Estimated by a model fitted to DFT

ML-predicted HSE06 predicts that the F_i-K_i pair in germanium has a binding energy for E_F pinned at the valence band's top of 0.34 eV. ML-estimated HSE06 gives the 1NN complex of the Fe-on-Ga substitution with the Ni interstitial in monoclinic Ga2O3 a binding energy (positive if they attract) (Fermi level at mid-gap) of 0.06 eV. surrogate HSE06 predicts that a nearest-neighbor pair of a Ni_i interstitial and a Mn_Ga substitution in hexagonal GaN (remark: shallow levels aren't counted) has a ε(+1/0) referenced to the valence band edge of 1.22 eV. estimated HSE06 gives the Br-on-P substitution with the Cu_i defect as its nearest neighbour in zinc-blende GaP a defect-pair binding energy for Br_P(0) + Cu_i(+1) → Br_P–Cu_i(+1) of 0.62 eV. ML-predicted HSE06 gives Ge on Si's site next to Pd on Si's site in c-Si (remark: shallow levels aren't counted) a 0/-1 charge-state transition energy above the VBM of 0.94 eV. estimated HSE06 gives Ge on Be's site next to Ti on Be's site in wurtzite BeO (remark: shallow levels aren't counted) a thermodynamic charge transition level (+4/+3) from the valence band of 2.61 eV. surrogate HSE06 gives a complex of a Sc atom occupying a Zn site and a vacancy on the O site in wurtzite ZnO (P63mc) a stabilization energy of the pair in Sc_Zn(+1) + v_O(+2) → Sc_Zn–v_O(+3) of -1.25 eV. ML-predicted r2SCAN predicts that Cr_i^+2 in Al2O3 (θ-phase) has a migration enthalpy of 0.71 eV. ML-predicted HSE06 predicts that substitutional Y on the In site and a single S atom replacing O side by side in bixbyite In2O3 has a binding energy (attraction positive) for S_O(+4) + Y_In(0) → S_O–Y_In(+4) of 0.12 eV. ML-predicted HSE06 predicts that Cl on S's site next to interstitial Be in zinc-blende ZnS (remark: shallow levels aren't counted) has a transition level for +3/+1 relative to the VBM of 1.85 eV. estimated HSE06 predicts that Sb on the Y site beside substitutional Ca on the Y sublattice in bixbyite Y2O3 has a reaction energy gain for Ca_Y(-1) + Sb_Y(-2) → Ca_Y–Sb_Y(-3) of -0.35 eV. ML-predicted HSE06 gives Be on C's site next to F on C's site in 4H-SiC (remark: shallow levels aren't counted) a transition level for +2/+1 relative to the VBM of 0.26 eV. surrogate HSE06 predicts that the first-neighbour pair formed by Al substituting for Zr and the Hf vacancy in Hf0.5Zr0.5O2 in hafnia's polar orthorhombic form, with Hf and Zr in alternate (001) planes has a binding energy (positive if they attract) (Al_Zr(-1) + v_Hf(-2) → Al_Zr–v_Hf(-3)) of 0.49 eV. ML-HSE06 gives a boron dopant on a gallium site complexed with vanadium in an interstitial position in GaSb an association energy (neutral pair from neutral constituents, positive = bound) of 0.2 eV. ML-HSE06 predicts that Ge substituting Zn and migrating via a Zn vacancy [0] in ZnSe (F-43m) (zinc-blende) has an energy barrier for diffusion (excluding formation) of 1.87 eV. ML-HSE06 predicts that the 1NN complex of a vacant Mo site with the Co_i defect in 2H-MoS2 (P63/mmc) has a binding energy of the neutral pair of 2.22 eV.